Surrogate-model predictions

diamond (carbon), H–P defect pair (H_i–P_C); ML-hybrid DFT (HSE06) (remark: shallow levels aren't counted); transition level above valence band (+2/+1): 0.53 eV
ferroelectric orthorhombic hafnium dioxide, Cu–Sn defect pair (Cu_i–Sn_Hf); surrogate hybrid DFT (HSE06); binding energy (positive if they attract) (Sn_Hf(0) + Cu_i(+2) → Sn_Hf–Cu_i(+2)): 0.2 eV
hafnon (hafnium orthosilicate), H–C defect pair (H_i–C_Si); estimated hybrid DFT (HSE06); binding energy (positive if they attract) (C_Si(+1) + H_i(+1) → C_Si–H_i(+2)): 0.27 eV
α-quartz silicon dioxide, K–As defect pair (K_i–As_Si); ML-predicted hybrid DFT (HSE06) (remark: shallow levels aren't counted); transition level below conduction band (+1/0): 4.76 eV